Estimates, from a fitted model

Each compound, then its ML-estimated θ_D [K]
K5Sb8, 160
Al1 As1 Lu1, 290
Ba1 Hg2 O4 Sr2, 230
Cu2 O4 S2 Ta2 Y1, 310
Ba1 Cu1 La1 Se3, 210
Rh2 Se3, 300
Sn₀.₀₁Fe₂.₉₂Ge₁.₀₁Te₂, 210
Ba1 Ga1 Pt1, 160
Mn₂.₆₆Rh₁.₂₅Pt₃.₇₅B₂, 290
Fe1 Si2 Y1, 460
Cd2 In1 Na1 O4, 380
Mo4 Se8 Yb2, 240
ZrKAs2, 230
Ce₀.₉₇La₀.₀₃Cu₁.₁₁As₂, 270
Cd1 Ce1 Co2 Ni2, 290
Co2 In1 Sc1, 400
GaN₀.₉₉₉₇Hf₀.₀₀₀₃ (F-43m, No. 216), 630
Ca1 Si13, 540
BaSe4Ge12, 230
Sr₀.₀₈La₀.₉₂In₃, 200
Pr₀.₉₀₁₆Ce₀.₀₇₈₄Sb₀.₈₁Te₁.₂₁, 220
Mg1 P1 Si1, 490
B2 Mn1 P1 V4, 690
Pd1 S1 Y1, 260
As6 Ca5 Sn2, 280
K2PrO3 (Cmc21), 290
SrGa₀.₅Al₀.₅Si, 330
Co2 Ga1 Mo3, 370
V₁.₇Ni₀.₈₅Sb₀.₃Se₄, 260
SrAl₀.₉Ga₀.₁Si, 320
Bi3 Pd1, 130
Cu1 Ge1, 330